Machine-learning estimates, not calculations

At the ML-predicted r2SCAN+rVV10 level, Pnma IrSi(101) on Pmn21 Cu2HgSiSe4(010) (remark: this method failed a lab check: work of separation) shows a work of separation W_sep of 1.2 J/m2.